Machine-learning estimates, not calculations

| Formula | Theory | Work of separation [J m-2] |
|---|---|---|
| TlBr(110) [Pm-3m]/BaMg2As2(0001) [P-3m1] interface | estimated r2SCAN+rVV10 | 0.66 |
| Co(110) [Fm-3m]/PtGe(001) [Pnma] interface | estimated r2SCAN+rVV10 | 3.14 |